# Properties predicted by machine learning for known or invented materials

1. K4La3BiO8 in R-3m: ML-HSE high-frequency dielectric constant 3.7